Estimates for ideal, clean interfaces

ZrSi(111)/Ru5Si3(100) interface | surrogate r²SCAN+rVV10 | ideal work of separation (W_sep): 4.27 J m⁻²
Fm-3m Co(100) on Pnma Cr3C2(101) | surrogate r²SCAN+rVV10 | ideal work of separation (W_sep): 4.46 J m⁻²
P4/mmm TaRu(101) on Pnma NiGe(001) | surrogate r²SCAN+rVV10 | ideal work of separation (W_sep): 3.35 J m⁻²
PbBrF(001)/Cu2O(110) interface | surrogate r²SCAN+rVV10 | ideal work of separation (W_sep): 0.58 J m⁻²
I41/a CaWO4(112) on R-3m YOF(0001) | surrogate r²SCAN+rVV10 | ideal work of separation (W_sep): 0.88 J m⁻²
K3OI(110)/P(010) interface | surrogate r²SCAN+rVV10 | ideal work of separation (W_sep): 0.28 J m⁻²
Bi2O2Se(112)/Ag2BaSnS4(010) interface | surrogate r²SCAN+rVV10 | ideal work of separation (W_sep): 0.4 J m⁻²
FePt(001)/Bi2MoO6(100) interface | surrogate r²SCAN+rVV10 (remark: this method failed a lab check: work of separation) | ideal work of separation (W_sep): 1.96 J m⁻²
MgAu(111)/hexagonal ZnS(0001)A interface | surrogate r²SCAN+rVV10 (remark: this method failed a lab check: work of separation) | ideal work of separation (W_sep): 1.4 J m⁻²
MnAs(10-10)/IrGe(001) interface | surrogate r²SCAN+rVV10 | ideal work of separation (W_sep): 2.62 J m⁻²
SrNbO3(101)/TiSi2(010) (Cmcm) interface | surrogate r²SCAN+rVV10 | ideal work of separation (W_sep): 2.7 J m⁻²
Pt(111)/ZnGeO3(0001) interface | surrogate r²SCAN+rVV10 (remark: this method failed a lab check: work of separation) | ideal work of separation (W_sep): 1.32 J m⁻²
SmRh(110)/B(01-12) interface | surrogate r²SCAN+rVV10 (remark: this method failed a lab check: work of separation) | ideal work of separation (W_sep): 3.65 J m⁻²
rhombohedral BaTiO3(11-20)/CuBr(110) interface | surrogate r²SCAN+rVV10 | ideal work of separation (W_sep): 0.8 J m⁻²
SnO(001)/LaSeF(10-10) interface | surrogate r²SCAN+rVV10 | ideal work of separation (W_sep): 0.32 J m⁻²
Ni(100)/rhombohedral Al2O3(11-23) interface | surrogate r²SCAN+rVV10 (remark: this method failed a lab check: work of separation) | ideal work of separation (W_sep): 1.75 J m⁻²